At the ML-r2SCAN+rVV10 level, glassy Si<sub>0.63</sub>B<sub>0.26</sub>Ti<sub>0.11</sub>O<sub>1.87</sub> (remark: a learned potential made the glass) shows an energy of formation of -2.90 eV atom⁻¹.